Output of a DFT surrogate for materials that may not exist (not first-principles results).

Q: What does ML-r2SCAN shifted to the HSE06 gap give for NbAlGePO₈ (P3̄)?
A: The direct absorption coefficient at 589 nm is 0.0 per μm.

Task: estimate the ML-r²SCAN result for La₄HfMg₃NiIr₃ (P4/mmm).
Answer: Young's modulus E 76 GPa